Surrogate-model predictions (not calculations).

compound	method	interface energy [J/m²]
Zn on ZnSe(110)	ML-r2SCAN meta-GGA	0.67